Ga$_5$CaSi$_3$ (space group P4/nmm) was studied in ML-r2SCAN meta-GGA, where its B$_0$ equals 66 GPa.